hexagonal Co(0001) contact on monoclinic Ga2O3(100)
functional: ML-r2SCAN+rVV10 with HSE06 band edges
remark: this method failed a lab check
ΦBn: 0.36 eV

Cu3Al(100) contact on monoclinic HfO2(10-1)
functional: ML-r2SCAN+rVV10 with HSE06 band edges
remark: this method failed a lab check
ΦBn: 1.96 eV

RuAl(100) contact on KMgF3(110)
functional: ML-r2SCAN+rVV10 with HSE06 band edges
remark: this method failed a lab check
ΦBn: 2.89 eV

In(110) contact on LiO(0001)
functional: ML-r2SCAN+rVV10 with HSE06 band edges
remark: this method failed a lab check
ΦBn: 2.90 eV

YCu5(0001) contact on AlN(10-10)
functional: ML-r2SCAN+rVV10 with HSE06 band edges
remark: this method failed a lab check
ΦBn: 2.77 eV

MnAs(10-10) contact on Bi2Te3(0001)
functional: ML-r2SCAN+rVV10 with HSE06 band edges
remark: this method failed a lab check
ΦBn: -0.60 eV

P4/mmm FePt(100) on R-3m Bi2Se3(0001)
functional: ML-r2SCAN+rVV10 with HSE06 band edges
remark: this method failed a lab check
ΦBn: -0.67 eV

Ir(110) contact on GeSe(100), fit 2
functional: ML-r2SCAN+rVV10 with HSE06 band edges
remark: this method failed a lab check
ΦBn: 0.44 eV

ZrSiS(001) contact on NbFeSb(110)
functional: ML-r2SCAN+rVV10 with HSE06 band edges
remark: this method failed a lab check
ΦBn: 0.60 eV

P63/mmc La(0001) on P42/mmc MgS(100)
functional: ML-r2SCAN+rVV10 with HSE06 band edges
remark: this method failed a lab check
ΦBn: 0.49 eV

β-Co(111) contact on ε-GaSe(0001)
functional: ML-r2SCAN+rVV10 with HSE06 band edges
remark: this method failed a lab check
ΦBn: 0.51 eV

Pt(100) contact on SnO2(100)
functional: ML-r2SCAN+rVV10 with HSE06 band edges
remark: this method failed a lab check
ΦBn: 0.25 eV

MnAs(10-11) contact on hexagonal BN(0001)
functional: ML-r2SCAN+rVV10 with HSE06 band edges
remark: this method failed a lab check
ΦBn: 1.55 eV

Ta2C(0001) contact on CaO(100)
functional: ML-r2SCAN+rVV10 with HSE06 band edges
remark: this method failed a lab check
ΦBn: 1.24 eV

V3Sb(110) contact on InGaN2(010) [wurtzite (10-10)]
functional: ML-r2SCAN+rVV10 with HSE06 band edges
remark: this method failed a lab check
ΦBn: -0.15 eV

I41md TaAs(001) on R-3m NaTlO2(10-14)
functional: ML-r2SCAN+rVV10 with HSE06 band edges
remark: this method failed a lab check
ΦBn: -0.64 eV

ThRh3(100) contact on GaAs(110)
functional: ML-r2SCAN+rVV10 with HSE06 band edges
remark: this method failed a lab check
ΦBn: 0.77 eV

P-3m1 Ta2C(01-11) on Pnma LaLuO3(100)
functional: ML-r2SCAN+rVV10 with HSE06 band edges
remark: this method failed a lab check
ΦBn: 2.51 eV

hexagonal YSi2(10-10) contact on LiInSe2(01-12) [R-3m]
functional: ML-r2SCAN+rVV10 with HSE06 band edges
remark: this method failed a lab check
ΦBn: 0.20 eV

AuSn(10-10) contact on ScAl3N4(010) [wurtzite (11-20)]
functional: ML-r2SCAN+rVV10 with HSE06 band edges
remark: this method failed a lab check
ΦBn: 2.34 eV

ThNi2(0001) contact on cubic ZnS(100)
functional: ML-r2SCAN+rVV10 with HSE06 band edges
remark: this method failed a lab check
ΦBn: 1.76 eV

P6222 NbSi2(10-10) on Pnma MoO3(100)
functional: ML-r2SCAN+rVV10 with HSE06 band edges
remark: this method failed a lab check
ΦBn: 0.22 eV

LaRu2(100) contact on SnO(001)
functional: ML-r2SCAN+rVV10 with HSE06 band edges
remark: this method failed a lab check
ΦBn: -0.02 eV

Mo3Si(110) contact on Y2Si2O7(010)
functional: ML-r2SCAN+rVV10 with HSE06 band edges
remark: this method failed a lab check
ΦBn: 2.12 eV